These calculated values have been blurred a little, so none is exact.

For reference, the approximate hybrid DFT (HSE06) binding energy of the complex for neutral defects (positive means attraction) for the C_{S}–Ti_{Mo} center in 2H-moly disulfide is -0.23 eV.
For the binding energy of the complex for neutral defects (positive means attraction) of the Vac_{Si}–Hᵢ center in α-quartz silicon(IV) oxide (P3₂21, No. 154), approximate hybrid DFT (HSE06) yields about 5.20 eV.
At the approximate hybrid DFT (HSE06) level, the binding energy of the complex for neutral defects (positive means attraction) for Al on Si's site next to Be on Si's site in 4H-SiC (P63mc) is about 0.3 eV.
Checked the approximate hybrid DFT (HSE06) binding energy of the complex for neutral defects (positive means attraction) for the C_{Ga}–Sc_{Ga} center in gallium mononitride and got about 0.58 eV.
The binding energy of the complex for neutral defects (positive means attraction) that approximate hybrid DFT (HSE06) assigns to the Al_{Zn}–P_{Te} center in zinc telluride is about 2.78 eV.
System: the Al_{Si}–Zn_{Si} center in elemental silicon; functional: approximate hybrid DFT (HSE06); binding energy of the complex for neutral defects (positive means attraction): about 1.04 eV.
Approximate hybrid DFT (HSE06) puts the binding energy of the complex for neutral defects (positive means attraction) for the Al_{Si}–Sn_{Si} center in elemental silicon (remark: Al_Si–Sn_Si(0) may not be converged) at 0.20 eV.
The short answer is that the approximate hybrid DFT (HSE06) binding energy of the complex for neutral defects (positive means attraction) for the S_{O}–Zn_{Ga} center in beta-gallium sesquioxide is 1.1 eV.
Approximate hybrid DFT (HSE06) puts the binding energy of the complex for neutral defects (positive means attraction) for the C_{O}–Hf_{Al} center in α-aluminum(III) oxide at about 4.1 eV.
If approximate hybrid DFT (HSE06) is used for the Si_{Al}–Zn_{Al} center in α-aluminum(III) oxide, the resulting binding energy of the complex for neutral defects (positive means attraction) is about 7.4 eV.
[approximate hybrid DFT (HSE06)] The binding energy of the complex for neutral defects (positive means attraction) for the Al_{Sn}–Al_{Sn} center in cassiterite (tin(IV) oxide) is about 0.1 eV.
For the binding energy of the complex for neutral defects (positive means attraction) of the O_{N}–Vac_{N} center in aluminium nitride, approximate hybrid DFT (HSE06) yields 1.46 eV.
In this work, the binding energy of the complex for neutral defects (positive means attraction) for the Al_{Y}–Zr_{Y} center in cubic yttrium sesquioxide (Ia3̄, No. 206) at the approximate hybrid DFT (HSE06) level is about -0.2 eV.
